Neural-network predictions

crystal & symmetry & case & theory & remark & result \\
\hline
silver aluminum disulfide & I$\bar{4}$2d, No. 122 & temperature: 300 & ML-r2SCAN & - & mean lattice thermal conductivity with one isotope of each element at 300 K by the Boltzmann equation in r2SCAN 1.08 W/(m K) \\
CaNb$_{2}$O$_{4}$ & Pbcm, No. 57 & oxygen vacancy hopping, ion charge: -2, path: the easiest & ML-r2SCAN on a learned potential's paths & - & migration barrier 1.54 eV \\
MgTaVCoIr2Sb3 & Cm & (001) surface & ML-r2SCAN & - & surface energy 1.62 J/m2 \\
Ca$_{2}$Mg$_{3}$Zn$_{10}$Se$_{10}$S$_{5}$ & P4/mmm, No. 123 & - & ML-HSE06 & - & electronic permittivity 5.53 \\
arsenic monoxide & P2$_{1}$/c, No. 14 & - & ML-r2SCAN & - & static dielectric constant 6.9 \\
Mg$_{3}$Pd$_{5}$Sb & P6$_{3}$/mcm, No. 193 & - & ML-r2SCAN & - & formation energy -0.60 eV/atom \\
barium zirconium borate & R$\bar{3}$, No. 148 & - & ML-r2SCAN & - & mean lattice thermal conductivity with one isotope of each element at 300 K by the Boltzmann equation in r2SCAN 2.20 W/(m K) \\
Ge(SeO$_{3}$)$_{2}$ & P2$_{1}$/c, No. 14 & - & ML-r2SCANh & - & formation energy -1.17 eV/atom \\
IGTO glass (Sn:In:Ga = 40:37:23) & - & - & ML-r2SCAN+rVV10 & a learned potential made the glass & formation energy -1.82 eV/atom \\
largely disordered CaMg gate on HfO$_{2}$, interfacial oxygen 7 nm⁻² & - & - & ML-r2SCAN & a learned potential made the glass & unrelaxed work of separation 3.37 J/m² \\
MgTe$_{0.25}$S$_{0.75}$/AlSb$_{0.25}$As$_{0.75}$ heterostructure (substrate: ZnTe(001)) & - & - & ML-HSE06 with spin–orbit coupling & this method failed a lab check & electron barrier from the first layer into the second -0.32 eV \\
Co$_{2}$HfSn & Fm$\bar{3}$m, No. 225 & - & ML-PBEsol & - & phonon-limited resistivity at 300 K 25.8 μΩ cm \\
R$\bar{3}$m KSmS$_{2}$(10$\bar{1}$4) deposited on Pca2$_{1}$ HfO$_{2}$(110) & - & - & ML-r2SCAN+rVV10 with HSE06 band edges & 4f levels left out & valence offset (film less substrate) 1.85 eV \\
Si$_{34.2}$B$_{4.6}$Zr$_{2.9}$O$_{12.8}$N$_{45.5}$ glass & - & - & ML-r2SCAN+rVV10 & a learned potential made the glass & density 3.09 g/cm³ \\
S$_{4}$In$_{2}$ (100) & P4$_{2}$nm, No. 102 & - & an ML model of the study of adsorption in HSE06 (starting from r2SCAN's structures) & - & adsorption energy of H by HSE06 0.19 eV \\
hafnium-arsenic-antimony-tellurium glass (19 at.% Hf, 15 at.% As, 18 at.% Sb and 48 at.% Te) & - & - & ML-r2SCAN+rVV10 & a learned potential made the glass & Young's modulus 29.7 GPa \\
Cr(110) on MgCO3(10−14) (calcite structure) & - & - & ML-r2SCAN+rVV10 with HSE06 band edges & - & electron barrier 2.33 eV \\
ordered Zr$_{0.25}$Ti$_{0.75}$C & Pm$\bar{3}$m, No. 221 & neutral vacant titanium site, Ti-rich & ML-r2SCAN & - & formation energy 7.48 eV \\
Si$_{38.5}$Na$_{3.8}$O$_{15.6}$N$_{42.2}$ glass & - & - & ML-r2SCAN & a learned potential made the glass & static dielectric constant 7.7 \\
germanium-silicon-sulfur glass (2 at.% Ge, 13 at.% Si and 85 at.% S) & - & - & ML-r2SCAN+D3 & a learned potential made the glass & formation energy -0.22 eV/atom \\
RbMoO2H3 & Imma & - & ML-r2SCAN+rVV10 & - & mean electron effective mass 1.39 m_e \\
BaAl2O4 & Pbcn & (001) surface, from the bulk band edges & ML-r2SCAN & - & ionization energy 6.21 eV \\
RbAlCl$_{4}$ (101) & Pnma, No. 62 & - & ML-r2SCAN+rVV10 & - & surface energy 0.16 J/m2 \\
orthorhombic AlZnLa3S7(012) surface & Fmm2 & - & ML-RPBE & - & adsorption energy of O by RPBE 0.61 eV \\